Estimates for ideal, clean interfaces

[ML-predicted r2SCAN+rVV10] α-AlAsO₄ (011̄2) with a cubic Ca₃SnO (110) overlayer: work of separation = 2.41 J/m²
[ML-predicted r2SCAN+rVV10] tetragonal MgF₂ (100) with a trigonal SrMg₂N₂ (0001) overlayer: work of separation = 0.62 J/m²
[ML-predicted r2SCAN+rVV10] film of Mg (0001) on rock salt-structured VC (001) (remark: this method has passed no lab check, and failed one on pairs that react): work of separation = 1.88 J/m²
[ML-predicted r2SCAN+rVV10] I4/mmm Gd2BiO2(001) on Fd-3m Fe3O4(110): work of separation = 2.95 J/m²
[ML-predicted r2SCAN+rVV10] Nb(110) on Nb2C(01−11) (anti-CdI2 structure) (remark: this method has passed no lab check, and failed one on pairs that react): work of separation = 4.16 J/m²
[ML-predicted r2SCAN+rVV10] Cmmm Nb5B6(010) on P63/mmc V2AlC(0001): work of separation = 4.7 J/m²
[ML-predicted r2SCAN+rVV10] cubic HfN (100) with a cubic LaS (100) overlayer: work of separation = 1.04 J/m²
[ML-predicted r2SCAN+rVV10] cubic LaNi₂ (111) with a cubic CoSi (110) overlayer: work of separation = 3.12 J/m²
[ML-predicted r2SCAN+rVV10] hexagonal Ti₂GaC (0001) with a hexagonal WC (101̄1) overlayer: work of separation = 5.08 J/m²
[ML-predicted r2SCAN+rVV10] I4/mmm TaNi2(001) on P212121 KAs(010) (remark: this method failed a lab check: work of separation): work of separation = 1.38 J/m²
[ML-predicted r2SCAN+rVV10] cubic KBr (100) with a monoclinic TaSe₃ (001) overlayer (remark: this method failed a lab check: work of separation): work of separation = 0.24 J/m²
[ML-predicted r2SCAN+rVV10] monoclinic ZnAs₂ (100) with a trigonal La₂O₂S (011̄1) overlayer: work of separation = 0.52 J/m²
[ML-predicted r2SCAN+rVV10] cubic RuAl (100) with a hexagonal TiSe (101̄0) overlayer: work of separation = 4.12 J/m²
[ML-predicted r2SCAN+rVV10] rhombohedral As (0001) with a rhombohedral Ti₂O₃ (0001) overlayer: work of separation = 1.28 J/m²
[ML-predicted r2SCAN+rVV10] P42/mnm GeO2(110) on R3m MoS2(0001): work of separation = 0.37 J/m²
[ML-predicted r2SCAN+rVV10] CuZn(110) on Nb2O5(111) (B-type pentoxide structure) (remark: this method failed a lab check: a work of adhesion's change between two substrates): work of separation = 0.69 J/m²
[ML-predicted r2SCAN+rVV10] I4/mmm Ba2SnO4(001) on P21/c Ag2SiS3(001): work of separation = 0.6 J/m²
[ML-predicted r2SCAN+rVV10] cubic BaF₂ (110) with an antiperovskite K₃OI (110) overlayer: work of separation = 0.56 J/m²
[ML-predicted r2SCAN+rVV10] monoclinic NbSb₂ (101̄) with a C15 YRh₂ (111) overlayer: work of separation = 2.57 J/m²
[ML-predicted r2SCAN+rVV10] rhombohedral Al₂O₃ (112̄3) with a cubic Cu₃Au (100) overlayer (remark: this method failed a lab check: work of separation): work of separation = 1.7 J/m²
[ML-predicted r2SCAN+rVV10] rhombohedral PdCoO₂ (0001) with a cubic Laves phase ScNi₂ (100) overlayer: work of separation = 4.8 J/m²
[ML-predicted r2SCAN+rVV10] monoclinic ScAl₃N₄ (010) [wurtzite (11-20)] with an orthorhombic Ag₂SO₄ (001) overlayer: work of separation = 1.59 J/m²
[ML-predicted r2SCAN+rVV10] cubic ZnSe (110) with a rhombohedral KErS₂ (0001) overlayer: work of separation = 0.23 J/m²
[ML-predicted r2SCAN+rVV10] P63/mmc Na3Sb(0001) on Fm-3m ThO2(111): work of separation = 0.35 J/m²